Machine-learning estimates, not calculations

Immm V3B4(001) on Cmcm ZrSi2(021) was studied in estimated r²SCAN+rVV10, where its work of separation per unit area equals 4.1 J m⁻². Within estimated r²SCAN+rVV10, Pm$\bar{3}$m ErMg(110) on top of Pnma BaI$_2$(100) (remark: this method failed a lab check: work of separation) is found to have a work of separation per unit area of 0.8 J m⁻².